Machine-learning estimates, not calculations

When Pmmn Ag3Sn(100) on P63/mmc Tm(10-11) is calculated with surrogate r2SCAN+rVV10, the interface separation energy is 2.59 J/m².